Estimated by a model fitted to DFT

Q: What does ML-estimated HSE06 give for Li at an interstitial site immediately neighbouring B at a site normally held by Y in bixbyite Y2O3 (remark: shallow levels aren't counted)?
A: The transition level above valence band (-2/-3) is 5.65 eV.

Q: What does ML-predicted HSE06 give for B on the Al site next to a Fe atom occupying an Al site in wurtzite AlN (remark: shallow levels aren't counted)?
A: The 0/-1 level relative to the VBM is 3.3 eV.